# Values estimated by a neural network for materials that may not exist

Sc3Si8B4W3 (Cmmm, no. 65) was studied in ML-r²SCAN, where its plasma frequency equals 2.8 eV.